Q: What does ML-DFT-r2SCAN give for CaAu2S2 (I41/amd)?
A: The high-frequency dielectric constant ε∞ (r2SCAN) is 7.2.

Q: What does ML-DFT-r2SCAN give for the (11̄1) facet of La₁₃Au₂ (#2)?
A: The work function Φ is 3.0 eV.

Task: estimate the ML-r²SCAN+rVV10 with HSE06 band edges result for I-42m Zr3GeO8(001) on P42/mnm CoF2(100).
Answer: VBM of Zr₃GeO₈ relative to CoF₂ -1.1 eV

Q: What does ML-r²SCAN with hybrid band edges give for a film of a-CuO on single-layer WS₂ (remark: a learned potential made the glass; this method failed a lab check)?
A: The conduction band offset (CuO relative to WS₂) is 0.7 eV.

Task: estimate the ML-DFT-r2SCAN result for a HfZn₂/ZnTe(110) Schottky junction.
Answer: interface energy E_int 0.8 J/m2

Q: What does ML-HSE06+SOC give for Al₀.₁₂₅Ga₀.₈₇₅As₀.₅₆₂₅Sb₀.₄₃₇₅/InP₀.₈₇₅As₀.₁₂₅, strained to GaAs (001) (remark: this method failed a lab check)?
A: The CBM of InAs₀.₁₂₅P₀.₈₇₅ relative to Al₀.₁₂₅Ga₀.₈₇₅As₀.₅₆₂₅Sb₀.₄₃₇₅ is -0.4 eV.

Q: What does ML-r²SCAN+rVV10 give for the Sb(0001)/SrF₂(111) interface (remark: this method failed a lab check)?
A: The work of interfacial separation per unit area is 0.2 J/m2.

Task: estimate the ML-r²SCAN on a learned potential's paths result for V_{N} migration in Zr₂GeN (#71) (path: the easiest).
Answer: migration energy 2.2 eV